Estimated by a model fitted to DFT

{"compound": "monoclinic HfO2", "system": "native oxygen interstitial next to beryllium in an interstitial position (O_{i}–Be_{i})", "method": "ML-estimated HSE06", "binding energy (energy cost of separating the pair) for (Be_{i}-O_{i})•• from Be_{i}•• + O_{i}× [eV]": 0.2}